Surrogate-model predictions for known or invented materials:

Within ML-r²SCAN, tetragonal Sc2Ir3AuSi4 [P-4m2, #115] is found to have an intensity reflection coefficient at 633 nm of 55.1 %.